This document contains no calculations or measurements, only machine-learned estimates of what each named method would give. Some random noise has been added.

Modelling the Zn_i defect and Ti at a site normally held by Ga on neighbouring sites in GaSb (F-43m) with ML-HSE06, one finds that the binding energy (energy released when two neutral defects form a neutral pair) is 2.0 eV.
Entry for the B_Mo substitutional defect with Zr at a site normally held by Mo as its nearest neighbour in bulk 2H-MoS2: ML-HSE06 complex binding energy (sum of the two neutral formation energies minus that of the neutral pair) = 0.6 eV.
With ML-HSE06, the pair binding strength (energy by which the neutral pair lies below its separate neutral constituents) for an extra Zr atom between lattice sites paired with the As-on-B substitution at nearest-neighbour distance in BN (P63/mmc) is 2.52 eV.
Next is a defect pair in Si2N2O (Cmc21) with the Bi-on-O substitution next to the V_O defect, where ML-HSE06 puts the neutral-pair binding energy (positive when the pair is more stable than its separate neutral parts) at 2.42 eV.
The short answer is that the ML-HSE06 defect binding energy (pair and separate parts all uncharged, positive means bound) for the 1NN complex of Si occupying one Se site with Sb substituting for Se in bulk 2H-WSe2 is 0.4 eV.
For the Cl_P substitutional defect with the Y_In substitutional defect as its nearest neighbour in zinc-blende InP, the association energy (energy released on pairing, with all species neutral) at the ML-HSE06 level of theory is 0.7 eV.
For zinc-blende ZnSe containing the In-on-Zn substitution and interstitial Cl as nearest neighbours, the neutral complex binding energy at the ML-HSE06 level of theory is about 2.8 eV.
Density functional theory with ML-HSE06 puts the neutral binding energy (referenced to the two isolated neutral defects, positive if pairing is favoured) for the W interstitial trapped at the N vacancy in bulk hexagonal BN at 3.95 eV.
For reference, the ML-HSE06 pair binding strength (energy by which the neutral pair lies below its separate neutral constituents) for a single W atom replacing Sn immediately neighbouring a single Mn interstitial in SnO2 (P42/mnm) is 1.8 eV.
Within ML-HSE06, the pair binding energy (neutral charge states, negative if unbound) for the Pt-on-Ti substitution immediately neighbouring the Zn_Sr substitutional defect in tetragonal SrTiO3 comes to 0.5 eV.
For the neutral complex binding energy for polar orthorhombic HfO2 with one S atom in an interstitial position sitting right next to interstitial Au, the ML-HSE06 value is 2.01 eV.
If you need the binding energy (separated minus paired, all defects neutral) for a single Al interstitial next to an extra Pt atom between lattice sites in ZrO2, ML-HSE06 gives about 0.2 eV.
Evaluating the complex binding energy (sum of the two neutral formation energies minus that of the neutral pair) for an extra Ru atom between lattice sites taken up by a vacant O site in rutile GeO2 with ML-HSE06 gives 3.1 eV.
Density functional theory with ML-HSE06 puts the pair dissociation energy (energy needed to split the neutral pair into isolated neutral defects) for the 1NN complex of one Al atom in an interstitial position with a single Pt atom replacing In in InP at about 1.9 eV.
